A fitted model's guesses for possibly hypothetical materials:

Task: estimate the ML-r2SCAN+rVV10 with HSE06 band edges result for P-6m2 MoC(10-10) on R-3m TlBiTe2(10-14) (remark: this method failed a lab check).
Answer: barrier height Φ_Bn -0.28 eV

Q: What does ML-r2SCAN+rVV10 with HSE06 band edges give for Fm-3m Au(111) on Fm-3m SrO(100), fit 2 (remark: this method failed a lab check)?
A: The barrier height Φ_Bn is 3.23 eV.

Task: estimate the ML-r2SCAN+rVV10 with HSE06 band edges result for body-centered cubic tantalum (110) on top of cubic magnesium aluminate (100), fit 2 (remark: this method failed a lab check).
Answer: barrier height Φ_Bn 2.56 eV

Q: What does ML-r2SCAN+rVV10 with HSE06 band edges give for tetragonal diplatinum silicide (100) on top of tetragonal Ca3BN3 (110) (remark: this method failed a lab check)?
A: The barrier height Φ_Bn is 0.69 eV.

Q: What does ML-r2SCAN+rVV10 with HSE06 band edges give for hexagonal yttrium disilicide (11-20) on top of silica (100) (P4_12_12) (remark: this method failed a lab check)?
A: The barrier height Φ_Bn is 2.98 eV.

Task: estimate the ML-r2SCAN+rVV10 with HSE06 band edges result for cubic SrMg (111) on top of rhombohedral bismuth selenide (0001) (remark: this method failed a lab check).
Answer: barrier height Φ_Bn -0.67 eV

Task: estimate the ML-r2SCAN+rVV10 with HSE06 band edges result for hexagonal Mo2GaC (10-10) on top of tetragonal barium tungstate (001) (remark: this method failed a lab check).
Answer: barrier height Φ_Bn 1.51 eV

Task: estimate the ML-r2SCAN+rVV10 with HSE06 band edges result for orthorhombic Cu2SnTe3 (010) on top of rhombohedral magnesium cyanamide (01-12) (remark: this method failed a lab check).
Answer: barrier height Φ_Bn 3.16 eV

Q: What does ML-r2SCAN+rVV10 with HSE06 band edges give for tetragonal tantalum dioxide (100) on top of cubic cadmium telluride (110) (remark: this method failed a lab check)?
A: The barrier height Φ_Bn is 0.06 eV.

Q: What does ML-r2SCAN+rVV10 with HSE06 band edges give for Fm-3m Al(100) on P-3m1 BaMg2Bi2(0001) (remark: this method failed a lab check)?
A: The barrier height Φ_Bn is 0.54 eV.

Q: What does ML-r2SCAN+rVV10 with HSE06 band edges give for I4/mmm VNi3(112) on F-43m GaAs(110) (remark: this method failed a lab check)?
A: The barrier height Φ_Bn is 0.47 eV.

Q: What does ML-r2SCAN+rVV10 with HSE06 band edges give for tetragonal titanium diantimonide (101) on top of palmierite-type barium orthovanadate (01-15) (remark: this method failed a lab check)?
A: The barrier height Φ_Bn is 0.89 eV.